Estimates, from a fitted model

# ML-estimated elastic constant c11 [GPa]; ML-estimated thermal conductivity [W/(m K)]; ML-estimated energy of formation [eV per atom]
In4GdBa 80, 4.7, -0.55
Ge7Mo3 300, 9, -0.15
Ni2InCe 140, 15, -0.41
Zr2Tb2O7 310, 2.0, -3.84
Ga2Fe 200, 3.2, -0.16
Y0.1Hf0.9O1.909 380, 3.2, -3.87
CaIF 66, 2.3, -3.03
Al7Ag3S12 66, 1.5, -1.12